Estimates for ideal, clean interfaces

crystal, functional, remark, ideal work of separation (W_sep) [J m-2]
NdPt2 (110)/K2SO4 (001), estimated r²SCAN+rVV10, this method failed a lab check: work of separation, 0.93